Calculated results with some random noise added

Q: What does approximate HSE06 give for the C_O-Ti_Al pair in sapphire (Al2O3) (remark: C_O–Ti_Al(+4) may not be converged)?
A: The ε(+4/+3) above the valence band maximum is 1.58 eV.

Task: estimate the approximate HSE06 result for a complex of boron replacing an aluminum atom and carbon replacing a nitrogen atom in wurtzite AlN (remark: B_Al–C_N(+5) has rearranged away from the named sites; B_Al–C_N(+5) may not be converged; B_Al–C_N(+3) has rearranged away from the named sites).
Answer: transition level above valence band (+5/+3) 0.85 eV

Task: estimate the approximate HSE06 result for the V_As defect adjacent to C occupying one As site in zinc-blende GaAs [F-43m].
Answer: transition level for 0/-2 relative to the VBM 0.52 eV

Task: estimate the approximate HSE06 result for the Nb_Zr-Sr_Zr pair in baddeleyite (ZrO2).
Answer: location of ε(-1/-2) above the valence band edge 4.42 eV

Task: estimate the approximate HSE06 hybrid DFT result for the complex formed by a substitutional vanadium impurity at the silicon site and a carbon vacancy in 4H-silicon carbide.
Answer: transition level above valence band (+1/0) 1.03 eV

Task: estimate the approximate HSE06 result for a complex of germanium in place of one silicon atom and a missing silicon atom in α-quartz SiO2 (remark: Ge_Si–v_Si(-1) may not be converged; Ge_Si–v_Si(-2) can rearrange into a lower defect; Ge_Si–v_Si(-2) may not be converged; Ge_Si–v_Si can rearrange into a lower defect).
Answer: (-1/-2) level measured from the valence band maximum 4.76 eV